Estimates for ideal, clean interfaces

1. film of YSi2 (101) [I4_1/amd] on Rb2S3 (010) [Cmc2_1]: ML-r²SCAN+rVV10 (remark: this method failed a lab check: work of separation) work of separation W_sep 1.76 J/m^2
2. film of RhTe (10-10) [P6_3/mmc] on InP (100) [F-43m]: ML-r²SCAN+rVV10 (remark: this method failed a lab check: work of separation) work of separation W_sep 1.65 J/m^2
3. film of TiB2 (10-12) [P6/mmm] on TiC (100) [Fm-3m]: ML-r²SCAN+rVV10 work of separation W_sep 4.2 J/m^2
4. P6/mmm TiB2(0001) on Fddd TiGe2(010): ML-r²SCAN+rVV10 work of separation W_sep 4.45 J/m^2